Estimated by a model fitted to DFT

ML-predicted r²SCAN+rVV10 predicts that a Pt2Ge3(100)/Mn2Au(103) junction has an ideal work of separation (W_sep) of 2.49 J m⁻². ML-predicted r²SCAN+rVV10 predicts that a Pt(111)/GaGeTe(0001) junction (remark: this method failed a lab check: work of separation) has an ideal work of separation (W_sep) of 1.06 J m⁻². ML-predicted r²SCAN+rVV10 gives a Cu3Al(021)/CuMnAs(001) junction an ideal work of separation (W_sep) of 3.12 J m⁻². ML-predicted r²SCAN+rVV10 predicts that a B2O3(01-11)/hexagonal BN(0001) junction has an ideal work of separation (W_sep) of 0.3 J m⁻². ML-predicted r²SCAN+rVV10 gives F-43m InP(100) on Fm-3m MgS(100) an ideal work of separation (W_sep) of 0.45 J m⁻². ML-predicted r²SCAN+rVV10 predicts that Im-3m Cs(110) on Pnma MgB4(101) (remark: this method failed a lab check: work of separation) has an ideal work of separation (W_sep) of 0.75 J m⁻². ML-predicted r²SCAN+rVV10 predicts that P6/mmm ThNi2(0001) on F-43m InP(110) (remark: this method failed a lab check: work of separation) has an ideal work of separation (W_sep) of 3.1 J m⁻². ML-predicted r²SCAN+rVV10 gives a Fe(110)/Pb(111) junction an ideal work of separation (W_sep) of 2.41 J m⁻². ML-predicted r²SCAN+rVV10 predicts that a BaMoO3(100)/InSe(0001) [P63/mmc] junction (remark: this method failed a lab check: work of separation) has an ideal work of separation (W_sep) of 0.76 J m⁻². ML-predicted r²SCAN+rVV10 predicts that a Co2MnGa(111)/NdCd(110) junction has an ideal work of separation (W_sep) of 3.14 J m⁻². ML-predicted r²SCAN+rVV10 gives an YRh2(110)/YAlO3(001) junction (remark: this method failed a lab check: work of separation) an ideal work of separation (W_sep) of 1.85 J m⁻². ML-predicted r²SCAN+rVV10 gives a Ta2B(101)/Ag(100) junction an ideal work of separation (W_sep) of 2.94 J m⁻².